According to ML-r²SCAN+SOC, Ag2ScInS4 (I-4) has a valence-band spin-splitting energy of 16.41 meV.
At the ML-r²SCAN+SOC level, Rb2BaSnSe4 (I-42m, #121) shows a valence-band spin-splitting energy of 0.07 meV.
According to ML-r²SCAN+SOC, LiAl2(OH)6F (P63/mcm) has a valence-band spin-splitting energy of 0.00 meV.
At the ML-r²SCAN+SOC level, Ba$_4$CaMgBi$_2$Sb$_2$ (Ibam, #72) shows a valence-band spin-splitting energy of 0.00 meV.
According to ML-r²SCAN+SOC, cesium niobate (CsNbO$_3$) (Pm$\bar{3}$m, #221) has a valence-band spin-splitting energy of 0.00 meV.
At the ML-r²SCAN+SOC level, Cs3Bi2ScSe6 (C2/m) shows a valence-band spin-splitting energy of 0.00 meV.
According to ML-r²SCAN+SOC, KIF$_2$ (R$\bar{3}$m, #166) has a valence-band spin-splitting energy of 0.00 meV.
According to ML-r²SCAN+SOC, chromium silver lead fluoride (CrAgPbF$_6$) (P4$_2$nm, #102) has a valence-band spin-splitting energy of 6.61 meV.
According to ML-r²SCAN+SOC, CsAgHfF6 (P312) has a valence-band spin-splitting energy of 13.18 meV.
According to ML-r²SCAN+SOC, calcium zirconium tin nitride (Ca$_2$ZrSnN$_4$) (R$\bar{3}$m, #166) has a valence-band spin-splitting energy of 0.00 meV.
According to ML-r²SCAN+SOC, NaInTeS (I2$_1$2$_1$2$_1$, #24) has a valence-band spin-splitting energy of 8.25 meV.
According to ML-r²SCAN+SOC, P$_{10}$H$_{11}$N$_3$O$_2$S (Cc, #9) has a valence-band spin-splitting energy of 0.10 meV.